Wherever a method is named below, the value is a machine-learned estimate of what it would give, not a calculation or measurement. Some random noise has been added.

For Hf3Si2 (U3Si2 type) on Si(111) with aluminum on a host lattice site at the interface (remark: an idealized interface), the best-site segregation energy (interface minus semiconductor interior) at the ML-r2SCAN level of theory is -1.5 eV.
Note on the Al(001)/TiO2(110) (rutile type) stack with chlorine impurities at 7.3e14 cm⁻² between the layers (remark: not checked against measurements): relaxed work of separation (impurity left on the energetically preferred surface) with ML-r2SCAN is 1.0 J/m^2.
[ML-r²SCAN+rVV10] The relaxed work of separation (impurity left on the energetically preferred surface) for Au(111) deposited over 9.8e14 titanium atoms per square centimetre on FeSi-structured CoSi(110) (remark: this method has passed no lab check, and failed one on pairs that react) is 3.5 J/m^2.
Note that the ML-HSE06 pair binding energy (neutral pair from neutral constituents, isolated defects minus complex) for a complex of a chlorine interstitial defect and gallium at a substitutional site in diamond-cubic germanium (Fd-3m, cubic) is 0.5 eV.
Estimated interstitial trapping energy for fluorine at an interstitial site attached to a single Ge4V defect in diamond cubic Si (Fd-3m) (remark: all defects neutral) (ML-HSE06): 2.2 eV.
Result for interstitial Cl next to interstitial S in diamond cubic Si (Fd-3m), ML-HSE06 level, binding energy E_b (positive = bound) for neutral defects: about 0.5 eV.
For a single cobalt interstitial at the buried interface of Cr-covered Ge(111) (remark: an idealized interface), the dopant segregation energy (best interface site relative to the semiconductor interior, negative if the interface is preferred) at the ML-r2SCAN level of theory is -1.9 eV.
The table lists the ML-r2SCAN work of adhesion (energy per area to part the interface into relaxed surfaces, leaving the impurity where the energy is lower) for the Ru(0001)/O-terminated delafossite-structured PdCoO2(0001) interface after the addition of a sheet density of 4.2e14 boron atoms per cm² (remark: not checked against measurements) as 2.73 J/m^2.
For scandium on the cerium site complexed with zinc on the cerium site in fluorite ceria, we find the ML-HSE06 binding energy (positive if they attract) (between neutral defects) to be -0.1 eV.
For reference, the ML-HSE06 pair binding energy for neutral pair from neutral constituents (energy cost of separating the pair) for substitutional copper adjacent to a titanium interstitial in α-Ge is 2.35 eV.
In ML-HSE06, the binding energy Eb for neutral pair from neutral constituents (energy cost of separating the pair) associated with Cl on C's site next to interstitial Nb in 4H-SiC (P63mc) is 2.0 eV.
